Surrogate-model predictions

| Crystal | Theory | Remark | Interfacial work of separation [J m-2] |
|---|---|---|---|
| cubic TmAu (100)/cubic NiAl (110) interface | estimated r²SCAN+rVV10 | - | 2.94 |
| cubic Pd (110)/orthorhombic NiGe (101) interface | estimated r²SCAN+rVV10 | - | 3.91 |
| P63/m LaBr3(11-20) on F-43m ScAuSn(100) | estimated r²SCAN+rVV10 | - | 0.73 |
| orthorhombic BaPdS2 (010)/orthorhombic KAs (010) interface | estimated r²SCAN+rVV10 | - | 0.42 |
| orthorhombic BaPd (111)/orthorhombic Sr2GeSe4 (100) interface | estimated r²SCAN+rVV10 | this method failed a lab check: work of separation | 1.13 |
| cubic HfW2 (111)/cubic Li2Te (110) interface | estimated r²SCAN+rVV10 | this method failed a lab check: work of separation | 1.44 |
| R-3 La4Ti3O12(0001) on Pn-3m SiC2N4(111) | estimated r²SCAN+rVV10 | - | 1.49 |
| P4/mmm CuAu(101) on P-3m1 ZrS2(0001) | estimated r²SCAN+rVV10 | this method failed a lab check: work of separation | 0.82 |
| cubic Al (111)/cubic TaC (100) interface | estimated r²SCAN+rVV10 | - | 1.65 |
| orthorhombic ZrPtGe (001)/rhombohedral SrNiF6 (11-20) interface | estimated r²SCAN+rVV10 | this method failed a lab check: work of separation | 3.5 |
| cubic PdAs2 (100)/hexagonal Dy (0001) interface | estimated r²SCAN+rVV10 | - | 3.11 |
| Fd-3m Bi2Ru2O7(100) on Fd-3m Ca2Ta2O7(100) | estimated r²SCAN+rVV10 | this method failed a lab check: work of separation | 1.64 |